Within ML-r2SCAN with HSE06 band edges, O$_\text{i}$ in Sn(TeO$_3$)$_2$ in P2$_1$/c, #14 (remark: further charges may be stable) is found to have an ε(+/0) − E$_v$ of 1.26 eV.

Within ML-r2SCAN+rVV10 with HSE06 band edges, Li$_\text{i}$ in disodium selenide (Na$_2$Se) in Fm$\bar{3}$m, #225 (remark: further charges may be stable) is found to have an ε(+/0) − E$_v$ of 2.97 eV.

Ru$_\text{Mg}$ in ordered Mg$_{0.75}$Zn$_{0.25}$O in P4/mmm, #123 was studied in ML-DD-RSH-CAM (remark: further charges may be stable), where its ε(+/0) − E$_v$ equals 4.34 eV.

Within ML-HSE06, Cr$_\text{Zn}$ in ordered Cd$_{0.2}$Zn$_{0.8}$Te$_{0.8}$Se$_{0.2}$ in Imm2, #44 (remark: further charges may be stable) is found to have an ε(+/0) − E$_v$ of 0.05 eV.

Fe$_\text{Zn}$ in ordered Hg$_{0.5}$Cd$_{0.25}$Zn$_{0.25}$S in I$\bar{4}$2m, #121 was studied in ML-r2SCAN with HSE06 band edges (remark: further charges may be stable), where its ε(+/0) − E$_v$ equals 0.95 eV.

Within ML-r2SCAN with HSE06 band edges, Cu$_\text{i}$ in Cs$_4$Mg$_3$H$_{10}$ in Cmce, #64 (remark: further charges may be stable) is found to have an ε(+/0) − E$_v$ of 3.16 eV.

S$_\text{F}$ in zinc difluoride (ZnF$_2$) in P4$_2$/mnm, #136 was studied in ML-HSE06 (remark: further charges may be stable), where its ε(+/0) − E$_v$ equals 1.70 eV.

O$_\text{P}$ in AsP in F$\bar{4}$3m, #216 was studied in ML-HSE06 (remark: further charges may be stable), where its ε(+/0) − E$_v$ equals 0.25 eV.

Within ML-HSE06, In on Zn's site in SrZn2S3 in P-3m1 (remark: further charges may be stable) is found to have an ε(+/0) − E$_v$ of 2.15 eV.

Mo$_\text{Ga}$ in ZnGa$_2$SiAs$_4$ in I$\bar{4}$2m, #121 was studied in ML-r2SCAN with HSE06 band edges (remark: further charges may be stable), where its ε(+/0) − E$_v$ equals 0.49 eV.

F$_\text{O}$ in rubidium aluminate (RbAlO$_2$) in Pbca, #61 was studied in ML-HSE06 (remark: further charges may be stable), where its ε(+/0) − E$_v$ equals 5.19 eV.

Within ML-r2SCAN with HSE06 band edges, Sr$_\text{V}$ in AgSrVO$_4$ in Pnma, #62 (remark: further charges may be stable) is found to have an ε(+/0) − E$_v$ of 1.08 eV.